Estimated by a model fitted to DFT

wurtz-stannite Cu2HgSiS4(110) with a hexagonal TaSi2(10-10) overlayer by ML-predicted r²SCAN+rVV10 (remark: this method failed a lab check: work of separation) → work of separation 1.53 J/m²
P63/mmc Dy(0001) on I4/mmm TiAl3(112) by ML-predicted r²SCAN+rVV10 → work of separation 2.6 J/m²
Im-3m Cr(111) on P-3m1 PdTe2(0001) by ML-predicted r²SCAN+rVV10 → work of separation 2.86 J/m²
hexagonal Hf(10-11) with a hexagonal Zn(0001) overlayer by ML-predicted r²SCAN+rVV10 → work of separation 2.94 J/m²
orthorhombic SrNbO3(010) with a tetragonal SrGa4(101) overlayer by ML-predicted r²SCAN+rVV10 → work of separation 1.41 J/m²
rhombohedral Ga7Te10(01-12) with an orthorhombic Rh2S3(001) overlayer by ML-predicted r²SCAN+rVV10 → work of separation 0.85 J/m²
P63/mmc Hf(10-11) on Fm-3m ThSe(100) by ML-predicted r²SCAN+rVV10 → work of separation 2.07 J/m²
SnSe(111) [Cmcm] with a rocksaline MgMoN2(10-12) overlayer by ML-predicted r²SCAN+rVV10 → work of separation 1.13 J/m²
hexagonal TaSi2(10-10) with an orthorhombic Nb5B6(010) overlayer by ML-predicted r²SCAN+rVV10 → work of separation 4.41 J/m²
cubic BaSnO3(100) with a cubic ScNiSb(100) overlayer by ML-predicted r²SCAN+rVV10 → work of separation 2.19 J/m²
hexagonal Ti(10-11) with an orthorhombic Ni3B(010) overlayer by ML-predicted r²SCAN+rVV10 → work of separation 5.6 J/m²
Pm-3m ScPd3(100) on R-3m CuInO2(11-20) by ML-predicted r²SCAN+rVV10 (remark: this method failed a lab check: work of separation) → work of separation 2.69 J/m²
Pm-3m Cu3Au(110) on Im-3m Na(110) by ML-predicted r²SCAN+rVV10 → work of separation 1.62 J/m²
I4/mmm Ba2PbO4(001) on P63mc BeO(10-10) by ML-predicted r²SCAN+rVV10 → work of separation 1.41 J/m²
CaCu5-type ThIr5(0001) with a delafossite PtCoO2(0001) overlayer by ML-predicted r²SCAN+rVV10 → work of separation 5.79 J/m²
Fm-3m ScS(100) on P63/mmc Tc(10-10) by ML-predicted r²SCAN+rVV10 → work of separation 2.49 J/m²
Fd-3m C(100) on Fm-3m CaS(100) by ML-predicted r²SCAN+rVV10 → work of separation 1.24 J/m²
Cd(0001) deposited on Si3N4(0001) (α-silicon nitride structure) by ML-predicted r²SCAN+rVV10 (remark: this method failed its lab check) → work of separation 0.68 J/m²
perovskite Ti3AlC(110) with a fcc Al(110) overlayer by ML-predicted r²SCAN+rVV10 → work of separation 4.37 J/m²
Pm-3m FeRh(100) on I-42d AgGaTe2(110) by ML-predicted r²SCAN+rVV10 (remark: this method failed a lab check: work of separation) → work of separation 2.1 J/m²
fcc Co(100) with a cubic V3Si(110) overlayer by ML-predicted r²SCAN+rVV10 → work of separation 4.75 J/m²
cubic ZnS(100) with a cubic KNiF3(100) overlayer by ML-predicted r²SCAN+rVV10 → work of separation 0.91 J/m²
P42/nmc ZrO2(100) on Pnma AlO2H(100) by ML-predicted r²SCAN+rVV10 → work of separation 0.96 J/m²
F-43m CdS(110) on P63/mmc BN(0001) by ML-predicted r²SCAN+rVV10 → work of separation 0.25 J/m²
cubic AgCl(100) with a hexagonal Ru(0001) overlayer by ML-predicted r²SCAN+rVV10 (remark: this method failed a lab check: work of separation) → work of separation 1.38 J/m²
trigonal BaSb2O6(10-12) with a ferroelectric orthorhombic ZrO2(110) overlayer by ML-predicted r²SCAN+rVV10 → work of separation 2.19 J/m²
P4/nmm InBi(001) on P42/mnm IrO2(110) by ML-predicted r²SCAN+rVV10 → work of separation 1.83 J/m²
hexagonal Ti2InN(0001) with a monoclinic MoO2(010) overlayer by ML-predicted r²SCAN+rVV10 → work of separation 4.14 J/m²
tetragonal PbTiO3(100) with a tetragonal CuMnAs(100) overlayer by ML-predicted r²SCAN+rVV10 (remark: this method failed a lab check: work of separation) → work of separation 1.34 J/m²
orthorhombic TiSi(110) with a pyrochlore Bi2Ir2O7(110) overlayer by ML-predicted r²SCAN+rVV10 → work of separation 3.71 J/m²
trigonal NiTe2(0001) with a hexagonal Sr(0001) overlayer by ML-predicted r²SCAN+rVV10 → work of separation 1.48 J/m²
2H-AgAlO2(10-10) with a MAX-phase V2GaC(10-10) overlayer by ML-predicted r²SCAN+rVV10 (remark: this method failed a lab check: work of separation) → work of separation 1.6 J/m²